Formula & Space group & Functional & Static permittivity \\
\hline
CrO$_3$ & P6$_3$ & ML-DFT (r2SCAN) & 7 \\
Mg$_3$NbO$_5$ & P321 & ML-DFT (r2SCAN) & 15 \\
MgMo2O4 & Pnma & ML-r2SCAN+U and HSE06 & 16 \\
LiRu$_3$O$_8$ & P2$_1$/c & ML-r2SCAN+U+rVV10 & 38 \\
MgSrO2 & R-3m & ML-r2SCANh & 20 \\
barium cobalt molybdenum oxide (Ba2CoMoO6) & I4/m & ML-DFT (r2SCAN) & 26 \\
CaBi$_2$ZrS$_6$ & C2/m & ML-DFT (r2SCAN) & 42 \\
C$_{16}$H$_{24}$N$_6$O$_{22}$ & P$\bar{1}$ & ML-DFT (r2SCAN) & 4.7 \\
ordered YSn$_{0.5}$Si$_{0.5}$Te$_3$ & F$\bar{4}$3m & ML-r2SCAN, with HSE06's ε∞ & 17 \\
Sr$_5$Ta$_4$O$_{15}$ & P$\bar{3}$m1 & ML-hybrid DFT (HSE06) & 53 \\
Cu$_3$TaSe$_2$S$_2$ & Cmm2 & ML-DFT (r2SCAN) & 6.4 \\
TiMn$_4$V$_3$F$_{24}$ & P2$_1$/m & ML-r2SCAN+U and HSE06 & 8 \\
SrMg2AsP & P3m1 & ML-DFT (r2SCAN) & 13 \\
RbRaYWO$_6$ & F$\bar{4}$3m & ML-hybrid DFT (HSE06) & 34 \\
Al$_2$TiO$_5$ & Pbam & ML-DFT (r2SCAN) & 20 \\
Ca$_6$La$_2$NF$_{15}$ & P2$_1$ & ML-DFT (r2SCAN) & 11 \\